Machine-learning estimates, not calculations

At the ML-predicted HSE06 level, a nearest-neighbor pair of a Cr_i interstitial and a Cl_N substitution in BN (F-43m) shows a binding energy (positive if they attract) (Cl_N(+2) + Cr_i(0) → Cl_N–Cr_i(+2)) of 0.65 eV. At the surrogate HSE06 level, one C atom in an interstitial position next to Nb occupying one Mo site in molybdenite (MoS2) (P63/mmc) shows a defect-pair binding energy for Nb_Mo(-1) + C_i(+1) → Nb_Mo–C_i(0) of 0.75 eV.